Neural-network predictions (not calculations)

[ML-r²SCAN] Au4In3Pd3 (P-6m2): imaginary part of the dielectric constant due to interband transitions at 3 eV = 9